Surrogate-model predictions (not simulated directly).

Pm2SiO4Se [Pbcm], neutral O vacancy, O-rich by ML-r2SCAN+rVV10 → E<sub>form</sub> 6.14 eV